# Values estimated by a neural network for possibly hypothetical materials (not calculations)

- YMg8In7AsN7 (P4/mmm), (110) surface: ML-DFT (r2SCAN) adsorption energy of O by r2SCAN -0.51 eV
- BiSb7Te12 (C2/m), (31-1) surface, from the bulk band edges: ML-hybrid DFT (HSE06) ionization energy 4.65 eV
- NaTaO3/Na0.5Ag0.5NbO3 on K0.5Ag0.5NbO3(001): an ML model of a dielectric-dependent hybrid + SOC (remark: this method failed a lab check) electron barrier from the first layer into the second -0.82 eV
- FeAl2O4 (Fd-3m), (210) surface: ML-r2SCAN+U surface energy 1.71 J/m2
- a-SrZrCaYON (18.2 at.% Sr, 14.6 at.% Zr, 9.3 at.% Ca, 2.2 at.% Y, 46.7 at.% O and 8.9 at.% N): ML-r2SCAN+rVV10 (remark: a learned potential made the glass) density 4.46 g/cm³
- Ga2InK2Ge2P5 (Pmm2, #25): ML-r2SCAN+rVV10 formation energy -0.41 eV/atom
- monolayer Bi2Te3 on ZrSiTe: ML-r2SCAN+rVV10 with HSE06 band edges (remark: this method failed a lab check) electron barrier -0.11 eV
- zinc orthosilicate (P4_122, #91): ML-B3LYP static dielectric constant 10.7